Machine-learning estimates, not calculations

| crystal | method | work of separation [J/m²] |
|---|---|---|
| rhombohedral La4Ti3O12 (01-12) on top of rhombohedral CrBr3 (0001) | surrogate r2SCAN+rVV10 | 0.4 |
| I4/mmm TiH2(112) on Pm-3m TiIr3(110) | surrogate r2SCAN+rVV10 | 4 |
| cubic Ir2P (110) on top of tetragonal IrO2 (100) | surrogate r2SCAN+rVV10 | 2.5 |
| Cmcm Hf3AlN(010) on I41md NbAs(001) | surrogate r2SCAN+rVV10 | 4.6 |